Estimated by a model fitted to DFT

ZnO(11-20) (P63mc) covered by ZrSi(001) (Cmcm) by ML-predicted r²SCAN+rVV10 (remark: this method failed a lab check: work of separation) => W_sep 2.07 J m⁻²
CaCl2(110) (Pnnm) covered by Re(0001) (P63/mmc) by ML-predicted r²SCAN+rVV10 (remark: this method failed a lab check: work of separation) => W_sep 0.45 J m⁻²
Pm-3m FeCo(110) on Pmn21 Cu2HgSiS4(010) by ML-predicted r²SCAN+rVV10 (remark: this method failed a lab check: work of separation) => W_sep 1.96 J m⁻²
InGaP2(112) (P-4m2) [zincblende (110)] covered by Pr2O3(110) (Ia-3) by ML-predicted r²SCAN+rVV10 => W_sep 1.45 J m⁻²